orthorhombic Li4Ir4Ba3 in #71 was studied in ML-r2SCAN, where its estimated band gap equals 0.00 eV. Within ML-r2SCAN, tetragonal RuV3 in #129 is found to have an estimated band gap of 0.00 eV. orthorhombic BaGe2Sn in #62 was studied in ML-r2SCAN, where its estimated band gap equals 0.00 eV. Within ML-r2SCAN, trigonal Sc2Hf4Sr8CsB10O8 in #156 is found to have an estimated band gap of 0.00 eV. UAuSn in P63mc was studied in ML-r2SCAN, where its estimated band gap equals 0.00 eV. Within ML-r2SCAN, V9InSn2 in P-42m is found to have an estimated band gap of 0.00 eV. Within ML-r²SCAN+rVV10, IrTaO5 in Cmmm is found to have an estimated band gap of 0.00 eV. Within ML-r2SCAN, tetragonal PtHf2 in #139 is found to have an estimated band gap of 0.00 eV.